Machine-learning estimates, not calculations

| compound | functional | remark | work of separation [J/m²] |
|---|---|---|---|
| FeF2 (101) covered by LiPd (0001) | estimated r²SCAN+rVV10 | this method failed a lab check: work of separation | 2.54 |
| Cmcm CrB(021) on P21/c LaVO4(001) | estimated r²SCAN+rVV10 | this method failed a lab check: work of separation | 2.23 |
| Cu3Au (111) covered by TbHg (110) | estimated r²SCAN+rVV10 | - | 2.53 |
| Ti (10-10) covered by V (110) | estimated r²SCAN+rVV10 | - | 4.72 |
| Nb3Si2 (110) covered by In (001) | estimated r²SCAN+rVV10 | - | 2.72 |
| VB2 (10-11) covered by PrMg2 (111) | estimated r²SCAN+rVV10 | - | 2.79 |
| BaWO4 (001) covered by HfIr3 (110) | estimated r²SCAN+rVV10 | this method failed a lab check: work of separation | 1.14 |
| I4/mmm Pa(110) on Im-3m Mo(100) | estimated r²SCAN+rVV10 | - | 4.91 |
| Cmce KO(110) on Pnma SrSnO3(001) | estimated r²SCAN+rVV10 | - | 0.87 |
| Bi2Se3 (0001) covered by FeP2 (010) | estimated r²SCAN+rVV10 | - | 0.27 |
| Ta2Si (211) covered by Co2B (101) | estimated r²SCAN+rVV10 | - | 4.65 |
| KF (100) covered by Fe (100) | estimated r²SCAN+rVV10 | this method failed a lab check: work of separation | 0.07 |
| I4/mcm CoSn2(110) on Pmmn Cu3Sn(001) | estimated r²SCAN+rVV10 | - | 1.89 |
| Mg (0001) covered by Ta (110) | estimated r²SCAN+rVV10 | - | 2.78 |
| TiN (001)/Ta2B (101) (CuAl2 type) interface | estimated r²SCAN+rVV10 | this method has passed no lab check, and failed one on pairs that react | 3.57 |
| WS2 (0001) covered by Ba2Nb5O9 (001) | estimated r²SCAN+rVV10 | this method failed a lab check: work of separation | 1.04 |
| Fd-3m HfW2(111) on P63/mmc Ti2InN(0001) | estimated r²SCAN+rVV10 | - | 6.03 |
| Al (111)/Si-terminated Mo5Si3 (110) (W5Si3 type) interface | estimated r²SCAN+rVV10 | this method has passed no lab check, and failed one on pairs that react | 2.14 |
| Ni (001)/BaF2 (111) (fluorite type) interface | estimated r²SCAN+rVV10 | this method failed a lab check: a work of adhesion's change between two substrates | 0.67 |
| I4/mcm Ni2B(101) on Pm-3n W(100) | estimated r²SCAN+rVV10 | - | 5.43 |
| BaNiF6 (11-20) covered by TmN (100) | estimated r²SCAN+rVV10 | - | 1.9 |
| PrOCl (001) covered by ZnSb2O6 (100) | estimated r²SCAN+rVV10 | - | 0.64 |
| LuVO4 (100) covered by AgGaTe2 (101) | estimated r²SCAN+rVV10 | - | 0.3 |
| Ba (110)/YPO4 (100) (zircon type) interface | estimated r²SCAN+rVV10 | this method failed a lab check: a work of adhesion's change between two substrates | 0.94 |
| PbI2 (0001) covered by ScF3 (110) | estimated r²SCAN+rVV10 | - | 0.17 |
| PtIn2 (110) covered by Ni (100) | estimated r²SCAN+rVV10 | - | 3 |
| TiRe (110) covered by FePt (100) | estimated r²SCAN+rVV10 | - | 4.73 |
| Fm-3m ErSb(100) on Cmc21 K2S3(110) | estimated r²SCAN+rVV10 | this method failed a lab check: work of separation | 0.45 |
| Ba2Nb5O9 (001) covered by Ni (111) | estimated r²SCAN+rVV10 | - | 1.94 |
| V3Sb (100) covered by MoGe2 (101) | estimated r²SCAN+rVV10 | - | 3.63 |
| CoAl (100) covered by TaB (111) | estimated r²SCAN+rVV10 | - | 6.22 |
| Ti3AlN (100) covered by Pb (100) | estimated r²SCAN+rVV10 | - | 1.64 |